# A fitted model's guesses for real and hypothetical materials

tetragonal Si9Bi4As2Se15S7 (space group P42/m) was studied in ML-r2SCAN meta-GGA, where its electron band mass equals 1.1 mₑ.
Within ML-r2SCAN meta-GGA, Y2Tm6MgZnS14 (space group Cmc21) is found to have an electron band mass of 0.7 mₑ.
tetragonal CaNa4N2 (space group I41/amd) was studied in ML-r2SCAN meta-GGA, where its electron band mass equals 0.25 mₑ.
orthorhombic In4BaSe7 (space group Pmn21) was studied in ML-r²SCAN+rVV10, where its electron band mass equals 0.25 mₑ.
Within ML-r²SCAN+rVV10, orthorhombic Sr3K4Cs18At3Cl25 (space group Cmmm) is found to have an electron band mass of 0.4 mₑ.
monoclinic Cd3V2O8 (space group P21/c) was studied in ML-r2SCAN meta-GGA, where its electron band mass equals 2.0 mₑ.
trigonal Be2Mg2BaH10 (space group P-3) was studied in ML-r2SCAN meta-GGA, where its electron band mass equals 0.7 mₑ.
tetragonal Sn2Rb3I2Br5 (space group I4/mmm) was studied in ML-r²SCAN+U+rVV10, where its electron band mass equals 0.24 mₑ.
triclinic SnAg2SrTe3Se (space group P1) was studied in ML-r²SCAN+rVV10, where its electron band mass equals 0.3 mₑ.
monoclinic NaKF13 (space group P21) was studied in ML-r2SCAN meta-GGA, where its electron band mass equals 11 mₑ.
Within ML-r²SCAN+rVV10, rhombohedral TlRbAt4 (space group R-3m) is found to have an electron band mass of 0.3 mₑ.
Within ML-r2SCAN meta-GGA, tetragonal TiAg2SrS4 (space group I-42m) is found to have an electron band mass of 1.1 mₑ.